Machine-learning estimates, not calculations

Formula & Theory & Remark & Separation work [J/m²] \\
\hline
Ti3O (10-11) deposited on LiCl (100) & ML-estimated r²SCAN+rVV10 & this method failed a lab check: work of separation & 0.7 \\
Y3Ge5 (001) deposited on Co2FeAl (100) & ML-estimated r²SCAN+rVV10 & - & 4.57 \\